{"formula": "W4Rh15Pd5Ti12Ta4", "sg": "P1", "xc": "ML-DFT (r2SCAN)", "average imaginary part of the interband relative permittivity (800–2500 nm)": 50.2}
{"formula": "intermetallic YAuZn", "sg": "Fmm2", "xc": "ML-DFT (r2SCAN)", "average imaginary part of the interband relative permittivity (800–2500 nm)": 43.9}
{"formula": "Cr4AsO3", "sg": "Cmmm", "xc": "ML-DFT (r2SCAN)", "average imaginary part of the interband relative permittivity (800–2500 nm)": 17.2}
{"formula": "intermetallic Sr3Pd4Mg4", "sg": "Immm", "xc": "ML-DFT (r2SCAN)", "average imaginary part of the interband relative permittivity (800–2500 nm)": 35.8}